| Crystal | Space group | Theory | Bulk modulus [GPa] |
|---|---|---|---|
| zirconium osmium germanide Zr5Os8Ge3 | Pm-3m, cubic | ML-DFT-r2SCAN | 245 |